# Predictions of a model fitted to DFT for possibly hypothetical materials

SrAl2S4 (Fddd), Dy on Sr's site by ML-HSE06 (remark: further charges may be stable; 4f levels left out) -> (+/0) thermodynamic transition level below the conduction band edge 1.1 eV
monoclinic La2GaN3 (C2/c, #15), Zr-on-La substitution by ML-r2SCAN with HSE06 band edges (remark: further charges may be stable) -> (+/0) thermodynamic transition level below the conduction band edge 0.1 eV
triclinic Mg4ZrN4 (P-1, #2), Al-on-Mg substitution by ML-HSE06 (remark: further charges may be stable) -> (+/0) thermodynamic transition level below the conduction band edge 0.0 eV
trigonal GaVO4 (P3_121, #152), Mo-on-vanadium substitution by ML-HSE06 (remark: further charges may be stable) -> (+/0) thermodynamic transition level below the conduction band edge 1.2 eV
monoclinic SrMgAs3O2N5 (P2_1/c, #14), S-on-N substitution by ML-HSE06 (remark: further charges may be stable) -> (+/0) thermodynamic transition level below the conduction band edge 1.2 eV
tetragonal AgCuYSiSe4 (I-4, #82), Pt-on-Ag substitution by ML-DD-RSH-CAM (remark: further charges may be stable) -> (+/0) thermodynamic transition level below the conduction band edge 1.1 eV
Cd2Ge2As3P (C2), In on Cd's site by ML-r2SCAN+rVV10 with HSE06 band edges (remark: further charges may be stable) -> (+/0) thermodynamic transition level below the conduction band edge 0.0 eV
triclinic C20H28NiS6 (P-1, #2), vacancy on the S sublattice by ML-r2SCAN with HSE06 band edges (remark: further charges may be stable) -> (+/0) thermodynamic transition level below the conduction band edge 1.9 eV
monoclinic NaPrO2 (P2_1/c, #14), vacancy on the O sublattice by ML-HSE06 (remark: further charges may be stable; 4f levels left out) -> (+/0) thermodynamic transition level below the conduction band edge 1.1 eV
monoclinic C7H7LiO4 (P2_1/c, #14), N-on-O substitution by ML-r2SCAN+rVV10 with HSE06 band edges (remark: further charges may be stable) -> (+/0) thermodynamic transition level below the conduction band edge 3.9 eV
InSe (R3m), Br on Se's site by ML-r2SCAN+rVV10 with HSE06 band edges (remark: further charges may be stable) -> (+/0) thermodynamic transition level below the conduction band edge 0.0 eV
trigonal HfS2 (P-3m1, #164), H interstitial by ML-r2SCAN+rVV10 with HSE06 band edges (remark: further charges may be stable) -> (+/0) thermodynamic transition level below the conduction band edge 0.0 eV
BaTe (Fm-3m), Cl on Te's site by ML-HSE06 (remark: further charges may be stable) -> (+/0) thermodynamic transition level below the conduction band edge 0.0 eV
Rb3Sb (P63/mmc), interstitial Rb by ML-HSE06 (remark: further charges may be stable) -> (+/0) thermodynamic transition level below the conduction band edge 0.0 eV
YNiSb (F-43m), interstitial H by ML-DD-RSH-CAM (remark: further charges may be stable) -> (+/0) thermodynamic transition level below the conduction band edge 0.1 eV
monoclinic Sr2Cu2HfS5 (C2/m, #12), Fe-on-Hf substitution by ML-HSE06 (remark: further charges may be stable) -> (+/0) thermodynamic transition level below the conduction band edge 1.4 eV